Estimates for ideal, clean interfaces

Formula	Functional	Remark	Work of separation W_sep [J/m²]
P6/mmm ScB2(0001) on P63/mmc Ru(10-11)	estimated r2SCAN+rVV10	-	5.89
Bi2Te3(0001) covered by LuRh2(100)	estimated r2SCAN+rVV10	this method failed a lab check: work of separation	2.03